# Estimates from a network trained on simulations for possibly hypothetical materials (not simulated directly)

- bilayer HfBr2: ML-r2SCAN+rVV10 (remark: this method failed a lab check) work of adhesion (W_ad) 0.255 J/m²
- junction between LaScxLu1−xO3 (x = 0.75) and CaxPb1−xZrO3 (x = 0.5), (001) orientation, at the in-plane lattice constant of KNbO3: an ML model of a dielectric-dependent hybrid + SOC (remark: this method failed a lab check) valence band offset (LaSc0.75Lu0.25O3 relative to Ca0.5Pb0.5ZrO3) -0.84 eV
- La2O2Te(102) on Si(110), lattice match 3: ML-r2SCAN+rVV10 (remark: this method failed a lab check) ideal work of separation (W_sep) 0.94 J/m²
- Ba2Mg6Rh6Se4S15(0001) surface (space group P3m1): ML-r2SCAN+rVV10 E_surf 0.61 J/m²